Surrogate-model predictions for possibly hypothetical materials

Compound	Symmetry	Functional	Estimated band gap with spin-orbit coupling [eV]
Y2MnSb12O23	P42/m	ML-r2SCANh	3.2
Sr2UO5	P2/c	ML-HSE06+D3	3.8
Ba2Mg3UCdS7	P-1	ML-DFT (r2SCAN)	0.4
cubic Fr2HfCl6	Fm-3m, no. 225	ML-hybrid DFT (HSE06)	5.5
monoclinic IrSbSe	P21/c, no. 14	ML-hybrid DFT (HSE06)	1.3
cubic Zr4Ir2S	Fd-3m, no. 227	ML-DFT (r2SCAN)	0.0
rhombohedral TlSrSeCl	R3m, no. 160	ML-hybrid DFT (HSE06)	2.9
triclinic Zn7Ga8SnP8S8	P1, no. 1	ML-hybrid DFT (HSE06)	1.7
trigonal Ca7ZnTa32O88	P312, no. 149	ML-hybrid DFT (HSE06)	4.7
orthorhombic NaMgPb	Pnma, no. 62	ML-DFT (r2SCAN)	0.0
tetragonal BaSr2MgCo	P4/mmm, no. 123	ML-DFT (r2SCAN)	0.0
orthorhombic ScRhMn	Pnma, no. 62	ML-DFT (r2SCAN)	0.0